# Machine-learning estimates for materials that may not exist (not calculations)

Q: What does ML-HSE give for Sr3Cu12Sn16VO48 [#42]?
A: The estimated bandgap energy is 1.60 eV.

Q: What does ML-HSE give for KFeAs [P4/nmm]?
A: The estimated bandgap energy is 1.11 eV.